1. Y2C3(100)/Ta2B(001) stack: ML-r2SCAN+rVV10 (remark: this method failed a lab check) ideal work of separation (W_sep) 3.0 J/m2
2. glassy Ge13S13Sb32Te42: ML-r2SCAN+rVV10 (remark: a learned potential made the glass) mass per unit volume 5.4 g/cc
3. AuZn/AlGaN2(0001) interface: ML-r2SCAN with HSE06 band edges (remark: this method failed a lab check) n-type SBH 1.7 eV
4. Cs2Ti2CdBr6 (space group C2/m): ML-r2SCAN+rVV10 hole effective mass mh* 8 m_e
5. RbSm2NaSe4 (space group Cmcm): ML-DFT (r2SCAN) (remark: without LO-TO splitting) highest-frequency Γ mode without LO–TO splitting 226 cm^-1
6. CaMnO3(010)/RbHgF3(100) stack: ML-r2SCAN+rVV10 (remark: this method failed a lab check) ideal work of separation (W_sep) 2.1 J/m2
7. K3Nd(PO4)2 (space group P21/m), (100) face: ML-DFT (r2SCAN) (remark: 4f levels left out) E_vac − E_VBM 4.5 eV
8. La2FeCu3Ni2O12 (space group P21): ML-DFT-PBEsol resistivity ρ at 300 K 68 micro-ohm cm
9. Sb(0001)–rutile-structured MgF2(101) interface: ML-r2SCAN+rVV10 with HSE06 band edges n-type SBH 3.4 eV
10. CaTi2O5 (space group Pbam), hydrogen interstitial defect: ML-DD-RSH-CAM (remark: further charges may be stable) ε(+1/0) − Ev 4.4 eV
11. Si2Sb2H7 (space group P-1): ML-DFT (r2SCAN) hole effective mass mh* 1.2 m_e
12. film of largely disordered HfTa on HfO2: ML-DFT (r2SCAN) (remark: a learned potential made the glass; this method failed a lab check) effective work function (EWF) 3.6 eV